Machine-learning estimates, not calculations

bixbyite In2O3, H interstitial [+1] / estimated r2SCAN / energy barrier for diffusion (excluding formation) 0.97 eV
BeO (space group P63mc), antimony migration by the interstitial mechanism, wurtzite, charge +1 / ML-r2SCAN / migration energy 1.39 eV
NiSi, Sr_Si-V_Si pair, orthorhombic / surrogate r2SCAN / hopping barrier for long-range diffusion 2.16 eV
HfSiO4, diffusing Ti interstitials, q = +3, zircon-type / ML-estimated r2SCAN / migration barrier 0.53 eV
Cu2O (space group Pn-3m), N(i)^-1, cuprite / surrogate HSE06 / activation energy for migration 1.19 eV
Ge (space group Fd-3m), K migration by the interstitial mechanism, diamond-cubic, charge +1 / ML-estimated HSE06 / kinetic barrier to long-range diffusion 1.38 eV
C, Ti interstitial with charge +2, diamond-cubic / ML-estimated HSE06 / migration barrier 2.1 eV
rock-salt TiN, mobile interstitial He / ML-r2SCAN / migration barrier 0.68 eV
ZnO (space group P63mc), Mo on interstitial sites in the +4 charge state, wurtzite / surrogate HSE06 / migration barrier 1.41 eV
Sc2O3, Br(i) carrying total charge +3, bixbyite / estimated HSE06 / activation energy for migration 2.04 eV
Al2O3, mobile interstitial Sr [+2], corundum / ML-estimated r2SCAN / energy barrier for diffusion (excluding formation) 3.05 eV
CdTe (space group F-43m), +2 state of Ta_i, zinc-blende / estimated HSE06 / hopping barrier for long-range diffusion 1.25 eV
zinc-blende GaAs, W interstitial in the +3 charge state / ML-estimated HSE06 / kinetic barrier to long-range diffusion 1.73 eV
SiC (space group F-43m), 0 state of the In_Si–V_Si complex, 3C / ML-estimated r2SCAN / activation energy for migration 5.83 eV
ZnS (space group F-43m), +1 state of N_S bound to a nearest-neighbour S vacancy, zinc-blende / surrogate r2SCAN / migration barrier 2.04 eV
GaSb, Hf on interstitial sites [+4], zinc-blende / ML-HSE06 / migration barrier 1.91 eV